# Output of a DFT surrogate

crystal  space group  case  method  remark  result
YSc₂Al₃Te₆  C2/m, #12  -  ML-r2SCAN+rVV10  -  bulk modulus 48.2 GPa
Sr₂(NO₃)(OH)₃  P6̄2m, #189  interstitial Li  ML-HSE06  further charges may be stable  (+1/0) thermodynamic transition level above the valence band edge 3.17 eV
film of PtTa on amorphous SiO₂  -  -  ML-r2SCAN  a learned potential made the glass  work of separation W_sep without relaxation 1.35 J/m²
Al₀.₅₆₂₅Ga₀.₄₃₇₅Sb/GaAs₀.₁₈₇₅Sb₀.₈₁₂₅, (110) orientation, at the in-plane lattice constant of GaSb  -  -  ML-HSE06 + spin-orbit coupling  this method failed a lab check  conduction band lineup (GaAs₀.₁₈₇₅Sb₀.₈₁₂₅ measured from Al₀.₅₆₂₅Ga₀.₄₃₇₅Sb) -0.70 eV